Predictions of a model fitted to DFT

Within ML-DFT-r2SCAN, cubic ordered Ba0.5Sr0.5Li2 (space group F-43m) is found to have a Young's modulus of elasticity of 15.4 GPa.